These calculated values have been blurred a little, so none is exact.

Turning to Fm-3m NaCl(100) on I-42d CuInSe2(110), the approximate r2SCAN+rVV10 with HSE06 band edges valence-band edge of NaCl above that of CuInSe2 amounts to about -3.44 eV.
Our approximate r2SCAN+rVV10 with HSE06 band edges estimate of the valence-band edge of NaScO2 above that of LaAlO3 for NaScO2 (10-14) grown on cubic LaAlO3 (110) is about 0.4 eV.
If you need the valence-band edge of Al2O3 above that of DyCl3 for monoclinic Al2O3 (100) grown on DyCl3 (001) (remark: 4f levels left out), approximate r2SCAN+rVV10 with HSE06 band edges gives about 0.59 eV.
The table lists the approximate r2SCAN+rVV10 with HSE06 band edges valence-band edge of LaAlO3 above that of CsH for R-3c LaAlO3(10-14) on Fm-3m CsH(110) as -0.88 eV.
Evaluating the valence-band edge of LaTaO4 above that of NaMgF3 for LaTaO4 (001) grown on NaMgF3 (001) with approximate r2SCAN+rVV10 with HSE06 band edges gives about 3.77 eV.
Estimated valence-band edge of Zr2N2S above that of CdSe for Zr2N2S (10-10) grown on hexagonal CdSe (10-10) (approximate r2SCAN+rVV10 with HSE06 band edges): 0.71 eV.
The value we adopt for the approximate r2SCAN+rVV10 with HSE06 band edges valence-band edge of SiC2N4 above that of PbTiO3 of SiC2N4 (110) grown on cubic PbTiO3 (110) is about -0.2 eV.
Q: What is the approximate r2SCAN+rVV10 with HSE06 band edges valence-band edge of GeO2 above that of AlInAs2 for tetragonal GeO2 (110) grown on AlInAs2 (100) [zincblende (110)]? A: -2.6 eV.
The approximate r2SCAN+rVV10 with HSE06 band edges valence-band edge of ZnGeN2 above that of GeSe for ZnGeN2 (010) grown on GeSe (001) is about -1.41 eV.
Within approximate r2SCAN+rVV10 with HSE06 band edges, the valence-band edge of Bi2TeO6 above that of Nd2O2S for Bi2TeO6 (110) grown on Nd2O2S (0001) (remark: 4f levels left out) comes to about -0.95 eV.
Modelling BPO4 (100) grown on Si3Ge (112) [diamond structure (110)] with approximate r2SCAN+rVV10 with HSE06 band edges, one finds that the valence-band edge of BPO4 above that of Si3Ge is about -5.3 eV.
